Surrogate-model predictions

estimated r2SCAN+rVV10 gives PdS2(001) grown on InGaP2(112) [zincblende (110)] an ideal work of separation of 0.3 J/m2.
estimated r2SCAN+rVV10 predicts that Ge(110) grown on CaNb2O6(100) has an ideal work of separation of 0.5 J/m2.
estimated r2SCAN+rVV10 gives NiS(11-20) grown on TbMg(100) an ideal work of separation of 3.8 J/m2.
estimated r2SCAN+rVV10 predicts that Co2MnAl(100) grown on Pb2ZrTiO6(100) [perovskite (110)] (remark: this method failed a lab check: work of separation) has an ideal work of separation of 2.1 J/m2.
estimated r2SCAN+rVV10 gives the interface between Nb(110) and AlPO4(10−12) (berlinite structure) (remark: this method failed a lab check: a work of adhesion's change between two substrates) an ideal work of separation of 2 J/m2.
estimated r2SCAN+rVV10 gives PtIn2(111) grown on Te2O5(100) (remark: this method failed a lab check: work of separation) an ideal work of separation of 1.9 J/m2.
estimated r2SCAN+rVV10 gives Te(10-10) grown on Ba2BiSbO6(10-14) an ideal work of separation of 0.3 J/m2.
estimated r2SCAN+rVV10 gives the interface between Y(0001) and ZnTiO3(0001) (ilmenite structure) (remark: this method failed a lab check: a work of adhesion's change between two substrates) an ideal work of separation of 2.8 J/m2.